Machine-learning estimates, not calculations

At the ML-estimated r2SCAN+rVV10 level, Fm-3m Ag(110) on Pnma Sb2Se3(100) (remark: this method failed a lab check: work of separation) shows a work of separation of 0.76 J/m².
At the ML-estimated r2SCAN+rVV10 level, P63/mcm Zr5Si3(10-10) on Pnma CaTiO3(100) (remark: this method failed a lab check: work of separation) shows a work of separation of 2.44 J/m².
According to ML-estimated r2SCAN+rVV10, MoP (10-10)/CuAu3 (110) has a work of separation of 2.21 J/m².
At the ML-estimated r2SCAN+rVV10 level, Be2C (111)/MgTiO3 (0001) shows a work of separation of 1.97 J/m².
At the ML-estimated r2SCAN+rVV10 level, NdPt2 (110)/Ta2C (0001) shows a work of separation of 4.34 J/m².
At the ML-estimated r2SCAN+rVV10 level, HgIn (11-20)/Dy (0001) shows a work of separation of 2.25 J/m².
At the ML-estimated r2SCAN+rVV10 level, ScS (100)/FeNi3 (100) shows a work of separation of 2.5 J/m².
According to ML-estimated r2SCAN+rVV10, Si2N2O (010)/CaCd2Sb2 (10-11) has a work of separation of 1.5 J/m².
At the ML-estimated r2SCAN+rVV10 level, P4/nmm ZrSiSe(001) on I4/mmm Y2BiO2(101) shows a work of separation of 0.84 J/m².
At the ML-estimated r2SCAN+rVV10 level, Zr3GeO8 (001)/CdP2 (010) shows a work of separation of 0.65 J/m².
According to ML-estimated r2SCAN+rVV10, Nb3B2 (100)/Ti2O (01-11) has a work of separation of 3.7 J/m².
According to ML-estimated r2SCAN+rVV10, Ta4AlC3 (0001)/AuSn4 (010) has a work of separation of 2.99 J/m².